Values estimated by a neural network for materials that may not exist.

ML-r2SCAN+rVV10 with HSE06 band edges run on MgCd2ZnTe4 in I-4, tetragonal, indium atom occupying a cadmium lattice site (InCd), at the allowed chemical potentials that minimize its formation energy (remark: further charges may be stable) finished: formation energy in the 0 charge state with the Fermi level at the valence band maximum = 1.06 eV
ML-r2SCAN+rVV10 run on Ac2GeSe4 in Fd-3m, cubic finished: conduction-band density-of-states effective mass = 1.21 mₑ